Task: estimate the ML-r2SCAN+rVV10 result for ZnIn$_2$SnSb$_4$ (space group #121).
Answer: estimated electronic band gap E$_g$ with SOC included 0.00 eV